Machine-learning estimates for known or invented materials

| Crystal | Symmetry | Case | Method | Remark | Result |
|---|---|---|---|---|---|
| Ag2Al2Se3S | C2 | F on Se's site, in the growth that favours it most | ML-r2SCAN with HSE06 band edges | further charges may be stable | formation energy with Fermi level in mid gap 1.73 eV |
| Be₂Ge₂As₃P | C2, No. 5 | Hᵢ defect, at the chemical potential limit most favorable to the defect | ML-r2SCAN with HSE06 band edges | further charges may be stable | formation energy with Fermi level in mid gap 2.03 eV |
| Ga4Si3B2O15 | P-1 | interstitial Zn | an ML model of the study of a defect (r2SCAN, against HSE06's band edges) | further charges may be stable | defect's formation energy in mid-gap, under the growth that favours it 1.85 eV |
| GaInS₃ | P1, No. 1 | S_Ga defect, at the chemical potential limit most favorable to the defect | ML-r2SCAN+rVV10 with HSE06 band edges | further charges may be stable | formation energy with Fermi level in mid gap 1.84 eV |
| Zr₃Zn₂O₈ | P6₃mc, No. 186 | Zr_Zn defect, at the chemical potential limit most favorable to the defect | ML-r2SCAN with HSE06 band edges | further charges may be stable | formation energy with Fermi level in mid gap -1.55 eV |
| Zr₂SrO₅ | P-62m, No. 189 | Ruᵢ defect | an ML model of the study of a defect (r2SCAN+rVV10, against HSE06's band edges, with one trapped carrier's self-interaction removed) | further charges may be stable | defect's formation energy in mid-gap, under the growth that favours it 2.33 eV |
| Al₃Mg₃Ge₂SbO₁₄ | P321, No. 150 | Va_O defect, at the chemical potential limit most favorable to the defect | ML-r2SCAN with HSE06 band edges | further charges may be stable | formation energy with Fermi level in mid gap 1.88 eV |
| GaZnKF₆ | P312, No. 149 | Si_Ga defect, at the chemical potential limit most favorable to the defect | ML-r2SCAN with HSE06 band edges | further charges may be stable | formation energy with Fermi level in mid gap -0.51 eV |
| WSr₂BaN₄ | Pbca, No. 61 | C_N defect, at the chemical potential limit most favorable to the defect | ML-r2SCAN with HSE06 band edges | further charges may be stable | formation energy with Fermi level in mid gap 1.67 eV |
| Be₄SeS₃ | Pmn2₁, No. 31 | N_S defect, at the chemical potential limit most favorable to the defect | ML-r2SCAN+rVV10 with HSE06 band edges | further charges may be stable | formation energy with Fermi level in mid gap 0.87 eV |
| Bi₂Al₃AgSe₂ | P-4m2, No. 115 | Ag_Al defect, at the chemical potential limit most favorable to the defect | ML-r2SCAN with HSE06 band edges | further charges may be stable | formation energy with Fermi level in mid gap 1.41 eV |
| In₂HgCu₂S₅ | Cm, No. 8 | Sn_In defect, at the chemical potential limit most favorable to the defect | ML-r2SCAN with HSE06 band edges | further charges may be stable | formation energy with Fermi level in mid gap 0.27 eV |
| SnBe₂SiAs₄ | I-4, No. 82 | Hᵢ defect, at the chemical potential limit most favorable to the defect | ML-r2SCAN with HSE06 band edges | further charges may be stable | formation energy with Fermi level in mid gap 1.97 eV |
| ZnCu₂SiTe₃S | Cm, No. 8 | Ni_Zn defect, at the chemical potential limit most favorable to the defect | ML-r2SCAN with HSE06 band edges | further charges may be stable | formation energy with Fermi level in mid gap 0.77 eV |
| Zr₇Sr₂O₁₆ | R-3, No. 148 | Au_Sr defect, at the chemical potential limit most favorable to the defect | ML-r2SCAN with HSE06 band edges | further charges may be stable | formation energy with Fermi level in mid gap 1.99 eV |
| Lu₂Sr₃O₆ | P2/m, No. 10 | Oᵢ defect | an ML model of the study of a defect (r2SCAN, against HSE06's band edges) | further charges may be stable | defect's formation energy in mid-gap, under the growth that favours it 0.39 eV |